# Predictions of a model fitted to DFT

Q: What does ML-r²SCAN+rVV10 give for bilayer As2SO6 (remark: this method failed a lab check)?
A: The interlayer separation energy is 0.315 J m-2.

Task: estimate the ML-r²SCAN+rVV10 result for the Bi$_2$O$_2$S (103) surface (I4/mmm).
Answer: surface energy 0.70 J m-2

Task: estimate the ML-DFT (r2SCAN) result for Ti6CTe (R-3m).
Answer: shear modulus 60 GPa

Task: estimate the ML-r²SCAN+rVV10 with HSE06 band edges result for Fm-3m BaSe(100) on R-3 Zn2SiO4(21-31), fit 2.
Answer: valence band offset E$_v$(BaSe) − E$_v$(Zn$_2$SiO$_4$) 2.06 eV

Task: estimate the ML-r²SCAN+U result for a neutral O vacancy in CaZrV2O7 (C2) (O-rich).
Answer: E$_{form}$ 4.76 eV

Q: What does ML-DFT (r2SCAN) give for Be$_2$GeSiN$_4$ (P2$_1$3)?
A: The effective mass of holes is 1.49 m_0.

Task: estimate the ML-DFT (r2SCAN) result for W$_3$NiRh$_4$ (I4/mmm).
Answer: ΔH$_f$ -0.13 eV/atom

Task: estimate the ML-DFT (r2SCAN) result for Mn$_3$Zn$_{12}$Co$_5$Rh$_{10}$ (C2/m).
Answer: unscreened plasma frequency 3.33 eV

Task: estimate the ML-HSE06+SOC result for the In$_{0.5}$Al$_{0.5}$As/InAs heterojunction, strained to In$_{0.5625}$Al$_{0.4375}$As (110) (remark: this method failed a lab check).
Answer: conduction band offset E$_c$(InAs) − E$_c$(In$_{0.5}$Al$_{0.5}$As) -0.58 eV

Q: What does ML-r²SCAN+rVV10 give for a neutral V$_{P}$ center in La$_6$P$_2$Se$_3$S (C2/m) (P-rich conditions)?
A: The E$_{form}$ is 4.66 eV.

Q: What does ML-DFT (r2SCAN) give for Sc$_2$PdAu$_3$ (Pmm2)?
A: The predicted E$_g$ is 0.00 eV.

Q: What does ML-DFT (r2SCAN) give for CaLaCu4 (Immm)?
A: The intrinsic resistivity at 300 K is 24.0 μΩ·cm.

Q: What does ML-DFT (r2SCAN) give for ordered Sr$_2$Se$_{0.5}$S$_{2.5}$ (I4/m)?
A: The shear modulus is 23.0 GPa.

Q: What does ML-DFT (r2SCAN) give for the Y$_3$Sb$_2$Po (101) surface (Pmm2)?
A: The E$_{vac}$ − E$_F$ is 3.42 eV.

Task: estimate the ML-DFT (r2SCAN) result for non-crystalline Al–Si–O–N (21.7 at.% Al, 17.1 at.% Si, 50.2 at.% O and 11 at.% N) (remark: a learned potential made the glass).
Answer: E$_{form}$ -2.63 eV/atom

Task: estimate the ML-hybrid DFT (HSE06) result for ZnMn$_3$O$_8$·4H$_2$O (P$\bar{1}$).
Answer: predicted E$_g$ 2.91 eV

Task: estimate the ML-r²SCAN+rVV10 result for non-crystalline Hf$_{18.2}$Si$_{13.2}$Al$_{2.4}$O$_{66.3}$ (remark: a learned potential made the glass).
Answer: tensile modulus 105 GPa

Q: What does ML-r²SCAN with HSE06 band edges give for a film of RhSn$_2$ on AlGaN$_2$(0001) (remark: this method failed a lab check)?
A: The Schottky barrier Φ$_n$ is 1.52 eV.

Task: estimate the ML-hybrid DFT (HSE06) result for MgCdGe2O6 (C2/c).
Answer: high-frequency dielectric constant 3.30

Q: What does ML-r²SCAN+rVV10 with HSE06 band edges give for Rb$_2$HgO$_2$(001) deposited on SnSe(100) (Pnma)?
A: The valence band offset E$_v$(Rb$_2$HgO$_2$) − E$_v$(SnSe) is 0.06 eV.

Task: estimate the ML-hybrid DFT (HSE06) result for a K$_{Ba}$ center in BaAl(BO$_3$)F$_2$ (P$\bar{6}$2c) (remark: further charges may be stable).
Answer: (0/-1) level relative to the valence band maximum 0.70 eV

Q: What does ML-r²SCAN+rVV10 with HSE06 band edges give for interstitial N in C2H10Ga2Ge4N2O12 (P-1) (in the growth that favours it most) (remark: further charges may be stable)?
A: The formation energy with the Fermi level at midgap is 3.78 eV.

Q: What does ML-r²SCAN+rVV10 with HSE06 band edges give for hexagonal BN(0001) deposited on ZnGa$_2$S$_4$(100)?
A: The valence band offset E$_v$(BN) − E$_v$(ZnGa$_2$S$_4$) is 1.37 eV.

Task: estimate the ML-r²SCAN+rVV10 result for the MgTiO$_3$(10$\bar{1}$4)/Lu$_2$WO$_6$(001) interface (remark: this method failed a lab check).
Answer: work of interfacial separation 2.10 J m-2